| Compound | Symmetry | Method | Single-crystal elastic constant C33 [GPa] |
|---|---|---|---|
| GeLuZr | Cmcm, orthorhombic | ML-r2SCAN | 182 |
| ErOs2Si2 | I4/mmm, tetragonal | ML-r2SCAN | 287 |
| CaYSb2Ru2O2 | R3m | ML-r2SCAN | 138 |
| LaPd3Al5 | Cmcm | ML-r2SCAN | 168 |
| molybdenum(IV) fluoride | P2_1/c, monoclinic | ML-r2SCAN+U+rVV10 | 70 |
| AlCo4Fe2Zn | P4/mmm, tetragonal | ML-r2SCAN | 297 |
| B2Ge3Hf6Zn6Zr2 | P-62m, hexagonal | ML-r2SCAN | 217 |
| Ba5Te8Y3 | R-3m, rhombohedral | ML-r2SCAN+rVV10 | 64 |